Estimated by a model fitted to DFT

formula & symmetry & case & theory & remark & result \\
\hline
monoclinic HfO2 & - & W on the Hf sublattice immediately neighbouring the Nb_Hf substitutional defect & surrogate HSE06 & - & neutral complex dissociation energy 0.05 eV \\
α-Al2O3 & - & boron on the aluminum site next to a titanium atom occupying an aluminum site & ML-HSE06 & shallow levels aren't counted & transition level above valence band (0/-1) 5.94 eV \\
wurtzite GaN & - & complex of a Cl_N substitution and interstitial Cr & ML-predicted HSE06 & shallow levels aren't counted & transition level above valence band (+3/+2) 1.44 eV \\
4H-SiC & P63mc & nearest-neighbour configuration of Pd substituting for C and one Mg atom in place of a host Si atom & estimated HSE06 & - & defect-pair binding energy for Mg_Si(0) + Pd_C(+2) → Mg_Si–Pd_C(+2) 3.12 eV \\